Estimates, from a fitted model

# ML-estimated melting point [K]; ML-estimated volume modulus [GPa]; ML-estimated Young modulus [GPa]; ML-estimated formation enthalpy [eV/atom]
MgSn₂HgTe₂Se₄ 930 25.6 33 -0.53
Rb3BiBr6 810 12.1 15 -1.48
MgSb2 830 34.5 40 -0.27
EuGa₃ 1100 56 90 -0.50
Dy₃Ta₂Tl₃ 1700 82 100 -0.29
Pr6Mg2Sn 1100 39.2 52 -0.37
CsCo₃P₃O₁₀F₄ 1100 46.4 71 -2.33
TaAl₂ 2000 152 220 -0.27
Rb₉Pr₃ZnCl₂₀ 950 17.9 22 -2.36
IBr₃O 350 10.9 16 -0.27
CsK₃Tm₂Se₅ 1400 28.0 40 -1.77
Rh0.191Fe1.719N0.0539O3 1600 207 200 -1.62
K₂SrSi₅O₁₂ 1500 58 80 -3.10
Te₄Bi₃ 840 34.2 47 -0.16
ScV₂ 1600 105 68 -0.02
Cd₇Sn₁₃ 460 46.4 34 0.00